## Ga2 O5 Zr1 (C2/c)
ML-DFT (r2SCAN) results
E_form: -2.61 eV/atom

## Ge1 Sn1 (Fm3̄m), (311) surface plane
ML-DFT (r2SCAN) results
vacuum work function: 4.39 eV